# Neural-network predictions for possibly hypothetical materials

formula; space group; theory; hole effective mass [m_0]
trigonal RbPWO6; #143; ML-DFT-r2SCAN; 7.0
monoclinic Ba3V2Se8; #3; ML-r²SCAN+rVV10; 0.94